Estimates, from a fitted model

# ML-estimated volume per atom [Å³/atom]; ML-estimated point of fusion [kelvin]; ML-estimated formation enthalpy [eV/atom]; ML-estimated Debye temperature [K]; ML-estimated bulk modulus [GPa]
Rb9Nd3BiSb7S27, 29.3 936 -0.99 186 21.7
NdSb2BrO4, 17.18 1290 -2.16 302 70
Cd0.75Cr0.25SbS2Br, 24.6 892 -0.62 195 33.8
Na6TiINO7, 14.57 1005 -1.78 344 41.7
Ba2Sr2CaLaBi2N12, 17.19 1276 -0.50 305 68
GaH6C5OCl2, 13.05 400 -0.31 217 9.5
Rb2Sr2As2W5O23, 14.69 1323 -2.32 300 65
RbB6Br4O2, 21.5 732 -1.03 195 14.9
Ta6V, 17.53 2668 0.00 251 189
Al2Cr3B, 11.64 1671 -0.27 621 168
Hf4Zn5Ga6, 16.65 1435 -0.45 340 109
TmFeO4, 11.20 1624 -2.40 446 152
Na0.4K0.6F, 16.17 1055 -2.96 380 37.7
Cr5Ge3, 13.34 1447 -0.12 444 118
La0.04Nd0.96Mn2O5, 11.46 1896 -2.62 475 151
KCeCdSe3, 30.0 1368 -1.59 182 28.2
Ba2Ca2Tb3Mn2O12, 13.56 2147 -3.18 435 133
C3ClH4HgN3S, 13.60 426 0.03 182 11.7
Cu2Ti5O9N8, 12.64 1044 -1.47 415 61
PAu5, 17.18 941 0.03 133 125
GaH7C3Se2, 12.80 400 -0.10 211 10.4
RbNaTeO6, 16.01 836 -1.05 269 36.2
FeCu3PCO7, 11.81 1041 -1.45 341 70
Nd3GaCoO7 (P6_3), 13.46 1975 -3.02 395 140
Na2CdAs2H8O10, 10.86 707 -1.32 338 33.8
CsAlAs2.9Hf0.1H5O12, 12.78 865 -1.70 334 33.1
Yb5Ge2.85Si0.15, 24.9 1553 -0.82 209 57
Ru2GeC9IO9, 18.64 771 -0.66 226 16.0
Sr2TiOF6, 13.95 1256 -3.88 362 62
Sc2Y3Ga3O12, 12.32 2166 -3.33 560 167
Er2ZnS4, 23.3 1790 -1.96 276 74
K2Ce2BeO5, 15.26 1858 -3.09 385 88